Machine-learning estimates, not calculations

* CoB (210)/TiSi2 (111) (Fddd) stack: surrogate r2SCAN+rVV10 work of separation W_sep 2.7 J/m^2
* Pm-3m YMg(110) on I41/amd TiO2(101): surrogate r2SCAN+rVV10 (remark: this method failed a lab check: work of separation) work of separation W_sep 2.3 J/m^2
* NiAl (110)/Ag2SO4 (111) stack: surrogate r2SCAN+rVV10 (remark: this method failed a lab check: work of separation) work of separation W_sep 1.7 J/m^2
* Zr (10-11)/MnAs (10-11) stack: surrogate r2SCAN+rVV10 work of separation W_sep 3.5 J/m^2
* Hf3Ge (110)/HfO2 (010) (Pbca) stack: surrogate r2SCAN+rVV10 (remark: this method failed a lab check: work of separation) work of separation W_sep 3.4 J/m^2
* Co2B (211)/CdSnP2 (101) stack: surrogate r2SCAN+rVV10 (remark: this method failed a lab check: work of separation) work of separation W_sep 2.2 J/m^2
* tetragonal YSi2 (001)/VFeSb (110) stack: surrogate r2SCAN+rVV10 (remark: this method failed a lab check: work of separation) work of separation W_sep 2.9 J/m^2
* Li2Te (110)/KZnF3 (110) stack: surrogate r2SCAN+rVV10 work of separation W_sep 0.8 J/m^2
* R-3m Bi(01-12) on Pm-3m TiRe(100): surrogate r2SCAN+rVV10 work of separation W_sep 2.6 J/m^2
* PdCu3 (110)/LiB3O5 (100) stack: surrogate r2SCAN+rVV10 (remark: this method failed a lab check: work of separation) work of separation W_sep 0.8 J/m^2
* ScB12 (111)/AlSb (111)B stack: surrogate r2SCAN+rVV10 (remark: this method failed a lab check: work of separation) work of separation W_sep 1.6 J/m^2
* P42/nmc ZrO2(001) on I4/mmm Sr2TiO4(001): surrogate r2SCAN+rVV10 work of separation W_sep 0.6 J/m^2